Approximate values: calculated results with some random noise added.

Turning to crystalline TiAlN2 on an a-HfO2 substrate, with 2 O/nm² at the interface (remark: a learned potential made the glass), the approximate r2SCAN meta-GGA work of adhesion W_ad for rigid separation amounts to 4.3 J m-2.
What does approximate HSE06 hybrid DFT give for the metastable E_c − ε(−/2−) of Ge on the Zr site complexed with the F interstitial in monoclinic ZrO2 (P21/c) (remark: Ge_Zr–F_i can rearrange into a lower defect)? about 0.8 eV.
For rosiaite-type PbSb2O6 (11-20) on tetragonal MnO2 (101), we find the approximate r2SCAN+rVV10 with HSE06 band edges conduction band offset (PbSb2O6 relative to MnO2) to be about 1.4 eV.
For Al on the Zr site complexed with the H interstitial in monoclinic ordered Hf0.5Zr0.5O2 (Pc, ordered alloy), we find the approximate HSE06 hybrid DFT ε(+/0) − E_v to be 0.5 eV.
According to approximate r2SCAN+rVV10 with HSE06 band edges, the valence band offset (WSTe relative to SnO) for a vertical SnO/WSTe heterostructure of monolayers (remark: this method failed a lab check: barrier for holes) equals 1.59 eV.
